Surrogate-model predictions

ML-r2SCAN+rVV10 predicts that Zn(0001) bonded to NiGe(011) (remark: this method has passed no lab check, and failed one on pairs that react) has a separation work of 1.57 J/m². ML-r2SCAN+rVV10 predicts that R32 Ni3S2(10-11) on Pa-3 MgSe2(100) (remark: this method failed a lab check: work of separation) has an ideal work of separation (W_sep) of 0.57 J/m². ML-r2SCAN+rVV10 predicts that Fm-3m CdO(100) on Pm-3m Ca3BiN(100) has an ideal work of separation (W_sep) of 1.38 J/m². ML-r2SCAN+rVV10 gives Im-3m V(110) on P4/nmm WO3(001) (remark: this method failed a lab check: work of separation) an ideal work of separation (W_sep) of 2.27 J/m². ML-r2SCAN+rVV10 gives the NbIr3(100) (Pm-3m)/YPt2(100) (Fd-3m) interface an ideal work of separation (W_sep) of 4.58 J/m². ML-r2SCAN+rVV10 gives the BaMoO3(110) (Pm-3m)/SnO2(100) (P4_2/mnm) interface (remark: this method failed a lab check: work of separation) an ideal work of separation (W_sep) of 2.05 J/m². ML-r2SCAN+rVV10 predicts that the Co2MnSi(111) (Fm-3m)/InSb(100) (F-43m) interface (remark: this method failed a lab check: work of separation) has an ideal work of separation (W_sep) of 2.63 J/m². ML-r2SCAN+rVV10 predicts that Cmcm CaSO4(010) on Pn-3m Ag2O(100) has an ideal work of separation (W_sep) of 0.71 J/m². ML-r2SCAN+rVV10 predicts that the Sc3InN(110) (Pm-3m)/NbIr3(110) (Pm-3m) interface has an ideal work of separation (W_sep) of 3.97 J/m². ML-r2SCAN+rVV10 gives the TaAs(101) (I4_1md)/CaTe(100) (Fm-3m) interface (remark: this method failed a lab check: work of separation) an ideal work of separation (W_sep) of 0.65 J/m². ML-r2SCAN+rVV10 predicts that Pm-3m HoTl(100) on Pm-3m YMg(110) has an ideal work of separation (W_sep) of 2.18 J/m². ML-r2SCAN+rVV10 gives the Nb5Se4(100) (I4/m)/Mo5Si3(100) (I4/mcm) interface an ideal work of separation (W_sep) of 1.78 J/m². ML-r2SCAN+rVV10 gives the Ni3Se2(10-11) (R32)/YCu5(0001) (P6/mmm) interface an ideal work of separation (W_sep) of 2.19 J/m². ML-r2SCAN+rVV10 gives the TiH2(101) (I4/mmm)/NbAs2(10-1) (C2/m) interface an ideal work of separation (W_sep) of 1.61 J/m². ML-r2SCAN+rVV10 predicts that the CoGe(110) (C2/m)/In(110) (I4/mmm) interface has an ideal work of separation (W_sep) of 2.24 J/m². ML-r2SCAN+rVV10 gives the Pt(110) (Fm-3m)/CaHCl(001) (P4/nmm) interface (remark: this method failed a lab check: work of separation) an ideal work of separation (W_sep) of 0.68 J/m².